# A fitted model's guesses for materials that may not exist (not simulated directly)

Formula & Symmetry & Functional & Remark & κ$_{min}$ [W/(m K)] \\
\hline
Ba$_6$PdRu$_2$Si & R3 & ML-DFT-r2SCAN & probably metallic, and in good metals electrons carry most of the heat & 0.240 \\
AgAl$_3$O$_{12}$TaY$_3$ & P-1 & ML-DFT-r2SCAN & - & 1.67 \\